ML-r²SCAN gives V5Fe2AgW4O2 [Cmcm] an imaginary part of the interband dielectric function at 0.75 eV of 56. ML-r²SCAN predicts that Al2Cu3Au [Cmmm] has an imaginary part of the interband dielectric function at 0.75 eV of 28.9. ML-r²SCAN gives Cu2MgPt2Ge3 [Cm] an imaginary part of the interband dielectric function at 0.75 eV of 50.8. ML-r²SCAN gives Y2PdCu [Fm-3m] an imaginary part of the interband dielectric function at 0.75 eV of 19.0. ML-r²SCAN predicts that MoCrCuGa [F-43m] has an imaginary part of the interband dielectric function at 0.75 eV of 31.9. ML-r²SCAN predicts that BaCa4ZrCu2Pd6 [I4mm] has an imaginary part of the interband dielectric function at 0.75 eV of 47.4. ML-r²SCAN predicts that NbPt6Sn [P4/mmm] has an imaginary part of the interband dielectric function at 0.75 eV of 31.7. ML-r²SCAN predicts that CaAg2Sn2 [C2/m] has an imaginary part of the interband dielectric function at 0.75 eV of 17.5.